Crystal  Symmetry  Case  Method  Remark  Donor level (+/0) above E_v [eV]
AlCd2AgO4  No. 121  substitutional Si impurity at the Al site  ML-r2SCAN with HSE06 band edges  further charges may be stable  1.38
ZnTe  F-43m  interstitial Zn  ML-HSE  further charges may be stable  1.35
GaCuCs4Te4  No. 3  substitutional F impurity at the Te site  ML-r2SCAN+rVV10 with HSE06 band edges  further charges may be stable  1.26
CrCuP2S6  No. 14  substitutional Cl impurity at the S site  ML-r2SCAN+rVV10 with HSE06 band edges  further charges may be stable  1.30
RbCoIrS3  P21/m  Sr on Rb's site  ML-HSE  further charges may be stable  1.66
CrSi2  P6222  P on Si's site  ML-HSE  further charges may be stable  1.10
Ca5SrTe6  No. 12  Ca self-interstitial  ML-DD-RSH-CAM  further charges may be stable  2.59
IrPS  No. 198  substitutional Cl impurity at the S site  ML-HSE  further charges may be stable  2.29
CdIn2GeAs4  I-42m  Y on Cd's site  ML-HSE  further charges may be stable  0.46
CdCuAgSiSe4  No. 82  substitutional F impurity at the Se site  ML-r2SCAN with HSE06 band edges  further charges may be stable  1.34
Mg6Sb3P  Ia-3  O on P's site  ML-DD-RSH-CAM  further charges may be stable  1.36
Ru2ZnO5  No. 2  O self-interstitial  ML-r2SCAN with HSE06 band edges  further charges may be stable  0.68